compound; method; Schottky barrier Φn [eV]
Mo(110) on AlN(11−20) (wurtzite structure); ML-r²SCAN+rVV10 with HSE06 band edges; 2.68
Sb(0001)/YAlO₃(100); ML-r²SCAN+rVV10 with HSE06 band edges; 3.80
Rh(111)/WO₃(010); ML-r²SCAN+rVV10 with HSE06 band edges; 0.05
Cu₃Au(111)/Li₂SiO₃(100); ML-r²SCAN+rVV10 with HSE06 band edges; 3.72
TiAl(101)/LaScO₃(001); ML-r²SCAN+rVV10 with HSE06 band edges; 1.49
Ta(110)/Si₂N₂O(110); ML-r²SCAN+rVV10 with HSE06 band edges; 3.62
Zn(0001)/Pb-terminated PbTiO₃(100); ML-r²SCAN+rVV10 with HSE06 band edges; 1.26
Fe(110) on SrO(001) (rock salt structure); ML-r²SCAN+rVV10 with HSE06 band edges; 1.78
Cu(111)/YVO₄(110); ML-r²SCAN+rVV10 with HSE06 band edges; 0.34
Ag(001)/CaTiO₃(100); ML-r²SCAN+rVV10 with HSE06 band edges; 0.23
Co(0001)/BaO(001); ML-r²SCAN+rVV10 with HSE06 band edges; 1.30
Pd(111) on HfO2(101) (tetragonal zirconia structure); ML-r²SCAN+rVV10 with HSE06 band edges; 3.03